| compound | symmetry | case | theory | mean tensile surface stress (τ_11 + τ_22)/2 [N/m] |
|---|---|---|---|---|
| Ca2(NO3)(OH)3(10-10) slab | P-62m, #189 | - | ML-r2SCAN meta-GGA | 0.50 |
| Bi4CON2(001) slab | I4/mmm, #139 | - | ML-r2SCAN meta-GGA | 0.91 |
| RhTa6C3S6 | C2/m | (001) surface | ML-r2SCAN meta-GGA | 0.08 |
| Y6PO12(21-34) slab | R-3, #148 | - | ML-r2SCAN meta-GGA | 0.82 |